Crystal  Symmetry  System  Functional  Remark  Result
melt-quenched amorphous SiAlYON (21.2 at.% Si, 13.7 at.% Al, 4.3 at.% Y, 43.1 at.% O and 17.6 at.% N)  -  -  ML-DFT (r2SCAN)  a learned potential made the glass  ΔE<sub>form</sub> -2.48 eV atom⁻¹
melt-quenched amorphous Co-B-Ta (40 at.% B and 8 at.% Ta, balance Co)  -  -  ML-DFT (r2SCAN)  a learned potential made the glass  density ρ 9.08 g/cm3
BaCaClN  R3m  -  ML-DFT (r2SCAN)  -  estimated band gap 1.98 eV
AgOScSe  Cc  -  ML-DFT (r2SCAN)  without LO-TO splitting  highest phonon wavenumber at q = 0 (without LO–TO splitting) 558 cm⁻¹
cuprous ferrite (CuFeO<sub>2</sub>)  R-3m  (01-12)-oriented surface  an ML model of the study of adsorption in HSE06+D4 (starting from r2SCAN's structures)  -  adsorption energy of hydrogen from HSE06 with the D4 dispersion correction -0.05 eV
Al<sub>5</sub>Au<sub>2</sub>La(112) surface  Immm  -  ML-DFT (r2SCAN)  -  specific surface energy 1.09 J m-2
amorphous lanthanum zirconium hafnium oxynitride (La₀.₃₇Zr₀.₃₂Hf₀.₃₁O₁.₄₁₂N₀.₂₆₉)  -  -  ML-r2SCAN+rVV10  a learned potential made the glass  per-atom formation energy -3.38 eV atom⁻¹
Li(110) on WSi2(101) (molybdenum disilicide structure)  -  -  ML-r2SCAN+rVV10  this method failed a lab check  W<sub>sep</sub> 2.39 J m-2
Al<sub>4</sub>Na<sub>3</sub>O<sub>13</sub>Rb<sub>6</sub>Re  P2<sub>1</sub>/m  -  ML-r2SCAN+U and HSE06  -  high-frequency dielectric constant 2.81
Nb35WN18  P1  (010) surface  ML-DFT (r2SCAN)  -  specific surface energy 2.86 J m-2
AgCs<sub>2</sub>K<sub>3</sub>P<sub>2</sub>  P1  -  ML-r2SCAN+rVV10  -  hole mass 3.4 m_e
melt-quenched amorphous boron silicon aluminum potassium oxide (Si/(B+Si+Al+K) = 0.29, Al/(B+Si+Al+K) = 0.23, K/(B+Si+Al+K) = 0.17)  -  -  ML-r2SCAN+rVV10  a learned potential made the glass  density ρ 2.15 g/cm3
BaCu<sub>2</sub>P<sub>2</sub>  P-31m  -  ML-r2SCAN, quasi-harmonic to first order  -  r2SCAN-calculated average linear thermal expansivity at T = 300 K 16.4 ppm/K
Fe<sub>5</sub>Mn<sub>3</sub>  Pmm2  -  ML-DFT (r2SCAN)  -  Drude plasma frequency 3.35 eV
Pt<sub>2</sub>RbSe<sub>3</sub>  R-3m  vanadium-for-Pt substitution  ML-r2SCAN+rVV10 with HSE06 band edges  further charges may be stable  (0/−) level relative to the valence band maximum 1.41 eV
LiCoSi₂O₆  C2/c, no. 15  -  ML-DFT (r2SCAN)  -  estimated band gap 1.87 eV